Surrogate-model predictions

P4/mmm NbIr(110) on Fm-3m Rh(110) by estimated r2SCAN+rVV10 -> W_sep 5.58 J m⁻²
P63/mmc CuS(0001) on a P-3m1 Sc2C(01-11) substrate by estimated r2SCAN+rVV10 -> W_sep 3.44 J m⁻²
Pm-3m PrHg(110) on a Pnma LaAsTe(001) substrate by estimated r2SCAN+rVV10 (remark: this method failed a lab check: work of separation) -> W_sep 1.24 J m⁻²
P63/mcm Mn5Ge3(10-10) on a F-43m TiPtGe(110) substrate by estimated r2SCAN+rVV10 (remark: this method failed a lab check: work of separation) -> W_sep 2.93 J m⁻²
P63/mmc Sr(10-11) on a R-3m RbHoS2(10-14) substrate by estimated r2SCAN+rVV10 (remark: this method failed a lab check: work of separation) -> W_sep 0.94 J m⁻²
Pd(111) on top of C49-structured HfSi2(111) by estimated r2SCAN+rVV10 (remark: this method has passed no lab check, and failed one on pairs that react) -> W_sep 4.27 J m⁻²
I4/mcm RbN3(100) on a Pnma CuSbS2(001) substrate by estimated r2SCAN+rVV10 -> W_sep 0.41 J m⁻²
P21/c LaVO4(001) on an I41/a CaWO4(112) substrate by estimated r2SCAN+rVV10 -> W_sep 1.07 J m⁻²